Estimates for ideal, clean interfaces

| crystal | method | remark | result |
|---|---|---|---|
| trigonal PtSe2(0001) on a rhombohedral AgInO2(01-12) substrate | ML-r²SCAN+rVV10 | this method failed a lab check: work of separation | interface separation energy 0.57 J m-2 |
| cubic ScAl3(100) on a monoclinic Ni5Ge3(100) substrate | ML-r²SCAN+rVV10 | - | interface separation energy 3.68 J m-2 |
| TiN(001)/Nb2O5(110) stack | ML-r²SCAN+rVV10 | this method failed a lab check: a work of adhesion's change between two substrates | work of interfacial separation per unit area 1.36 J m-2 |
| cubic LaNi2(100) on an orthorhombic PtGe2(010) substrate | ML-r²SCAN+rVV10 | - | interface separation energy 2.76 J m-2 |
| Cu3Au(111)/corundum-type In2O3(0001) stack | ML-r²SCAN+rVV10 | this method failed a lab check: a work of adhesion's change between two substrates | work of interfacial separation per unit area 2.22 J m-2 |
| cubic CoAl2O4(100) on a loellingite FeAs2(010) substrate | ML-r²SCAN+rVV10 | - | interface separation energy 1.15 J m-2 |
| TiSi2(010) (Cmcm) on a hexagonal Ho(10-10) substrate | ML-r²SCAN+rVV10 | - | interface separation energy 3.58 J m-2 |
| Pd(001)/NaTaO3(010) stack | ML-r²SCAN+rVV10 | this method failed a lab check: a work of adhesion's change between two substrates | work of interfacial separation per unit area 0.79 J m-2 |
| tetragonal Sr2TiO4(110) on a cubic ScN(100) substrate | ML-r²SCAN+rVV10 | - | interface separation energy 0.73 J m-2 |
| Pm-3m MgAg(110) on P21/c Pb2O3(100) | ML-r²SCAN+rVV10 | this method failed a lab check: work of separation | interface separation energy 2.07 J m-2 |
| PbFCl-type LaSF(001) on a cubic YNiBi(100) substrate | ML-r²SCAN+rVV10 | - | interface separation energy 1.15 J m-2 |
| P6322 Ni3N(0001) on Fm-3m ScAs(100) | ML-r²SCAN+rVV10 | - | interface separation energy 2.77 J m-2 |
| cubic LaS(100) on a rhombohedral Bi(01-12) substrate | ML-r²SCAN+rVV10 | - | interface separation energy 1.18 J m-2 |
| rhombohedral Ni3C(01-12) on a monoclinic MgWO4(010) substrate | ML-r²SCAN+rVV10 | this method failed a lab check: work of separation | interface separation energy 1.26 J m-2 |
| rhombohedral Y2C(0001) on a trigonal Mg3Nb6O11(0001) substrate | ML-r²SCAN+rVV10 | this method failed a lab check: work of separation | interface separation energy 1.12 J m-2 |
| hexagonal WN(10-10) on a cubic PbTe(100) substrate | ML-r²SCAN+rVV10 | this method failed a lab check: work of separation | interface separation energy 0.52 J m-2 |
| R-3m GaGeTe(0001) on I41/amd YPO4(100) | ML-r²SCAN+rVV10 | - | interface separation energy 0.31 J m-2 |
| Fm-3m Rh(110) on P-3m1 Mg3Nb6O11(11-20) | ML-r²SCAN+rVV10 | this method failed a lab check: work of separation | interface separation energy 2.58 J m-2 |
| MgCu2-type ScNi2(110) on a tetragonal Mo5Si3(110) substrate | ML-r²SCAN+rVV10 | - | interface separation energy 4.52 J m-2 |
| cubic LuPd(100) on a tetragonal Sr3Ti2O7(001) substrate | ML-r²SCAN+rVV10 | this method failed a lab check: work of separation | interface separation energy 1.81 J m-2 |
| cubic ScPt3(110) on a delafossite PtCoO2(01-12) substrate | ML-r²SCAN+rVV10 | - | interface separation energy 2.57 J m-2 |
| Pd(111) on YVO4(110) (zircon structure) | ML-r²SCAN+rVV10 | this method failed a lab check: a work of adhesion's change between two substrates | work of interfacial separation per unit area 0.89 J m-2 |
| face-centered cubic Au(111) on a cubic Cu3Au(100) substrate | ML-r²SCAN+rVV10 | - | interface separation energy 3.28 J m-2 |
| Fm-3m Ag(111) on Pm-3m CsPbBr3(100) | ML-r²SCAN+rVV10 | this method failed a lab check: work of separation | interface separation energy 0.59 J m-2 |
| trigonal Ti2O(0001) on a tetragonal TiSb2(112) substrate | ML-r²SCAN+rVV10 | - | interface separation energy 3.27 J m-2 |
| full-Heusler Co2MnAl(111) on a tetragonal Ba2ZnN2(110) substrate | ML-r²SCAN+rVV10 | this method failed a lab check: work of separation | interface separation energy 2.45 J m-2 |
| P4/mmm CoPt(001) on P4mm BaTiO3(100) | ML-r²SCAN+rVV10 | this method failed a lab check: work of separation | interface separation energy 1.98 J m-2 |
| monoclinic Cu2GeS3(010) on an anosovite-type Ta3N5(001) substrate | ML-r²SCAN+rVV10 | - | interface separation energy 1.55 J m-2 |
| P63mc Ru7B3(0001) on R-3m Bi2Te2S(0001) | ML-r²SCAN+rVV10 | this method failed a lab check: work of separation | interface separation energy 2.02 J m-2 |
| Cu3Au-type VIr3(100) on a MgCu2-type ScNi2(100) substrate | ML-r²SCAN+rVV10 | - | interface separation energy 4.71 J m-2 |
| body-centered cubic V(110) on an α-BaCu2Se2(001) substrate | ML-r²SCAN+rVV10 | this method failed a lab check: work of separation | interface separation energy 3.26 J m-2 |
| body-centered cubic V(111) on a B1 MgO(100) substrate | ML-r²SCAN+rVV10 | this method failed a lab check: work of separation | interface separation energy 1.62 J m-2 |